Surrogate-model predictions

With estimated r²SCAN+rVV10, we obtain for a film of hexagonal ZrNi3(0001) on cubic Na2S(110) (remark: this method failed a lab check: work of separation) a work of separation of 1.3 J/m².

Calculations on a film of Ca(111) on Al2O3(0001) (corundum structure) with estimated r²SCAN+rVV10 (remark: this method failed a lab check: a work of adhesion's change between two substrates) yield a work of separation of 1.7 J/m².

Calculations on a film of hexagonal ZrTe(10-10) on orthorhombic MgGeN2(010) with estimated r²SCAN+rVV10 (remark: this method failed a lab check: work of separation) yield a work of separation of 0.6 J/m².

With estimated r²SCAN+rVV10, we obtain for Pm-3m ScPt3(100) on Pm-3m KMgF3(100) (remark: this method failed a lab check: work of separation) a work of separation of 1 J/m².

With estimated r²SCAN+rVV10, we obtain for a film of orthorhombic TiSi(110) on HfO2(010) [Pbca] (remark: this method failed a lab check: work of separation) a work of separation of 2 J/m².

With estimated r²SCAN+rVV10, we obtain for a film of orthorhombic Ni2Ge(100) on cubic MgAu(100) a work of separation of 2.5 J/m².

Calculations on a film of cubic NbN(100) on SnSe(010) [Cmcm] with estimated r²SCAN+rVV10 (remark: this method failed a lab check: work of separation) yield a work of separation of 1.2 J/m².

Calculations on a film of cubic Cu2O(110) on orthorhombic SiSe2(010) with estimated r²SCAN+rVV10 yield a work of separation of 0.7 J/m².

With estimated r²SCAN+rVV10, we obtain for a film of Ga(010) on BeO(10−10) (wurtzite type) (remark: this method failed a lab check: a work of adhesion's change between two substrates) a work of separation of 0.4 J/m².

With estimated r²SCAN+rVV10, we obtain for a film of hexagonal WN(10-10) on cubic Co2MnSn(110) a work of separation of 2.4 J/m².

With estimated r²SCAN+rVV10, we obtain for a film of orthorhombic Cu3PSe4(010) on rhombohedral KLaS2(10-14) a work of separation of 0.4 J/m².

With estimated r²SCAN+rVV10, we obtain for a film of cubic LaMg3(100) on trigonal Pr2O3(01-11) (remark: this method failed a lab check: work of separation) a work of separation of 1.1 J/m².

With estimated r²SCAN+rVV10, we obtain for I41/amd Sn(110) on I4/mmm Ba2ZrO4(001) (remark: this method failed a lab check: work of separation) a work of separation of 0.6 J/m².

With estimated r²SCAN+rVV10, we obtain for P-3m1 PtSe2(0001) on Cmcm ZrSi(111) a work of separation of 1.1 J/m².

Calculations on a film of hexagonal YbSi2(11-20) on tetragonal LaOF(101) with estimated r²SCAN+rVV10 (remark: this method failed a lab check: work of separation) yield a work of separation of 1.2 J/m².

With estimated r²SCAN+rVV10, we obtain for Fm-3m NaCl(110) on Cmc21 ZrGeTe4(010) a work of separation of 0.2 J/m².

With estimated r²SCAN+rVV10, we obtain for a film of hexagonal Ti(0001) on cubic Ac(111) a work of separation of 2.6 J/m².

With estimated r²SCAN+rVV10, we obtain for a film of cubic Ti3AlC(100) on cubic Pd(100) a work of separation of 4.6 J/m².

With estimated r²SCAN+rVV10, we obtain for a film of hexagonal MoC(10-10) on cubic HfIr3(100) a work of separation of 6.8 J/m².

With estimated r²SCAN+rVV10, we obtain for a film of tetragonal YPO4(100) on orthorhombic SnS(100) a work of separation of 0.4 J/m².

Calculations on P63/mmc Er(0001) on P63/mmc Nb2GaC(10-10) with estimated r²SCAN+rVV10 yield a work of separation of 2.7 J/m².

Calculations on a film of orthorhombic Ni2Ge(101) on trigonal AlPO4(0001) with estimated r²SCAN+rVV10 (remark: this method failed a lab check: work of separation) yield a work of separation of 1.2 J/m².

Calculations on a film of orthorhombic TaB(111) on hexagonal PdTe(10-10) with estimated r²SCAN+rVV10 yield a work of separation of 2.1 J/m².

With estimated r²SCAN+rVV10, we obtain for a film of cubic BeS(111)A on trigonal La2O3(0001) a work of separation of 1.5 J/m².

Calculations on P63/mmc NiAs(10-11) on P-6m2 WC(10-11) with estimated r²SCAN+rVV10 yield a work of separation of 3.5 J/m².

Calculations on a film of hexagonal Re(10-10) on orthorhombic Bi2SiO5(110) with estimated r²SCAN+rVV10 (remark: this method failed a lab check: work of separation) yield a work of separation of 2 J/m².

With estimated r²SCAN+rVV10, we obtain for a film of Li(110) on B-terminated ReB2(0001) (rhenium diboride type) (remark: this method has passed no lab check, and failed one on pairs that react) a work of separation of 2.8 J/m².

With estimated r²SCAN+rVV10, we obtain for a film of tetragonal Nb3B2(110) on cubic Mo(110) a work of separation of 6.6 J/m².

Calculations on a film of hexagonal LiPd(0001) on orthorhombic ZrGe(001) with estimated r²SCAN+rVV10 yield a work of separation of 2.6 J/m².

Calculations on Pbcn AlTaO4(010) on Pnma SrCaGe(100) with estimated r²SCAN+rVV10 yield a work of separation of 1.3 J/m².

With estimated r²SCAN+rVV10, we obtain for a film of cubic HoHg(111) on cubic CoSi2(111) a work of separation of 2.8 J/m².

Calculations on a film of orthorhombic P2O5(100) on cubic BN(110) with estimated r²SCAN+rVV10 yield a work of separation of 0.6 J/m².